| Formula | Symmetry | Case | Theory | Remark | Result |
|---|---|---|---|---|---|
| Ge26Se39Te17Y18 glass | - | - | ML-r2SCAN+rVV10 | a learned potential made the glass | Young modulus 31.9 GPa |
| NaGaI2 | Amm2, orthorhombic | - | ML-r2SCAN+rVV10 | - | mh* 0.38 m0 |
| LaMg2ScO5 | Cc, monoclinic | - | ML-r2SCAN meta-GGA | - | ε(0) 26.3 |
| Au(111) on CaZrO3(001) (orthorhombic perovskite structure) | - | - | ML-r2SCAN+rVV10 with HSE06 band edges | - | n-type Schottky barrier height 2.66 eV |
| Sn(100)/Al-terminated 211 MAX-structured Ti2AlC(0001) interface | - | - | ML-r2SCAN+rVV10 | this method failed a lab check | work of interfacial separation per unit area 1.46 J m-2 |
| GaAs0.5Sb0.5/Hg0.5Cd0.5S interface, (001) orientation, at the in-plane lattice constant of InP | - | - | ML-HSE06+SOC | this method failed a lab check | valence-band offset (GaAs0.5Sb0.5 minus Hg0.5Cd0.5S) 1.23 eV |
| anti-bixbyite Mg3P2 | - | Li_i center, optimal growth conditions for forming the defect | ML-r2SCAN with HSE06 band edges | further charges may be stable | formation energy (EF = Eg/2) -0.57 eV |
| Mg2TmSbO6 | C2/m | - | ML-r2SCAN meta-GGA | - | mh* 2.49 m0 |